At the ML-r²SCAN+rVV10 and r²SCAN level, PbTbCuSe3 in Pnma, No. 62 shows an intensity of the strongest IR band of 376 km/mol.

At the ML-r²SCAN and HSE06 level, VRhF6 in P21/m, No. 11 shows an intensity of the strongest IR band of 906 km/mol.

According to ML-r²SCAN+rVV10 and r²SCAN, AgSbP2S6 in P-1 has an intensity of the strongest IR band of 1047 km/mol.

At the ML-r²SCAN+rVV10 and r²SCAN level, BiAsTe2S in R3m, No. 160 shows an intensity of the strongest IR band of 3676 km/mol.

According to ML-r²SCAN+rVV10 and r²SCAN, Mg(SbF6)2 in P-1, No. 2 has an intensity of the strongest IR band of 453 km/mol.

At the ML-r²SCAN level, Li2CdZrO4 in Pmn21 shows an intensity of the strongest IR band of 1127 km/mol.

According to ML-r²SCAN, PrAl3(BO3)4 in R32, No. 155 has an intensity of the strongest IR band of 5243 km/mol.

According to ML-r²SCAN, NaSnO(AsO4) in C2/c, No. 15 has an intensity of the strongest IR band of 886 km/mol.

According to ML-r²SCAN, Fr3LiAlGa3As4O2 in P-1, No. 2 has an intensity of the strongest IR band of 1223 km/mol.

According to ML-r²SCAN+U and HSE06, TaVO4 in P21/c has an intensity of the strongest IR band of 1805 km/mol.

At the ML-r²SCAN level, BaK2TiTe4 in I4mm, No. 107 shows an intensity of the strongest IR band of 527 km/mol.

At the ML-r²SCAN+rVV10 and r²SCAN level, AgAlGeTe4 in I-4, No. 82 shows an intensity of the strongest IR band of 451 km/mol.

According to ML-r²SCAN+rVV10 and r²SCAN, FrDyZnSe3 in Cmcm, No. 63 has an intensity of the strongest IR band of 330 km/mol.

According to ML-r²SCAN+U and HSE06, Sr4TiGe3O12 in Cm, No. 8 has an intensity of the strongest IR band of 3274 km/mol.

At the ML-r²SCAN+rVV10 and r²SCAN level, ZnAs2Te2S2 in C2, No. 5 shows an intensity of the strongest IR band of 548 km/mol.

At the ML-r²SCAN+rVV10 and r²SCAN level, PrCuSe2 in P21/c, No. 14 shows an intensity of the strongest IR band of 206 km/mol.

According to ML-r²SCAN, Y3TaO7 in P-1 has an intensity of the strongest IR band of 1279 km/mol.

At the ML-r²SCAN and HSE06 level, Nd2ZnGeO6 in P21/c, No. 14 shows an intensity of the strongest IR band of 1177 km/mol.

At the ML-r²SCAN+U and HSE06 level, FeSi2NiH12 in Ibca, No. 73 shows an intensity of the strongest IR band of 1564 km/mol.

At the ML-r²SCAN+rVV10 and r²SCAN level, ZnC4N6 in C2/c shows an intensity of the strongest IR band of 3817 km/mol.

According to ML-r²SCAN, BaTeO2(SO4) in P212121 has an intensity of the strongest IR band of 980 km/mol.

According to ML-r²SCAN+rVV10 and r²SCAN, Tl2MoSe4 in P31m, No. 157 has an intensity of the strongest IR band of 329 km/mol.

According to ML-r²SCAN, MgHgCd2S4 in I-42m, No. 121 has an intensity of the strongest IR band of 861 km/mol.

According to ML-r²SCAN, Tb3SiAgSnGeS10 in P-1, No. 2 has an intensity of the strongest IR band of 796 km/mol.

According to ML-r²SCAN+U and HSE06, Be3Mn4Si3O12Te in Pc, No. 7 has an intensity of the strongest IR band of 2231 km/mol.

According to ML-r²SCAN, Ag2HgGeSeS3 in Cm has an intensity of the strongest IR band of 481 km/mol.

According to ML-r²SCAN, MgZr2O2(PO4)2 in P21/c, No. 14 has an intensity of the strongest IR band of 2660 km/mol.

According to ML-r²SCAN+rVV10 and r²SCAN, Zn3SeO2 in P42/mcm has an intensity of the strongest IR band of 995 km/mol.

According to ML-r²SCAN+U and HSE06, Fe5V4O15 in C2/c has an intensity of the strongest IR band of 4181 km/mol.

At the ML-r²SCAN level, Ga4N3P in P-43m, No. 215 shows an intensity of the strongest IR band of 5066 km/mol.

At the ML-r²SCAN level, ScNpMoO6 in P42nm, No. 102 shows an intensity of the strongest IR band of 3279 km/mol.

At the ML-r²SCAN+rVV10 and r²SCAN level, Hg3ZrTe2Br6 in P21/c, No. 14 shows an intensity of the strongest IR band of 351 km/mol.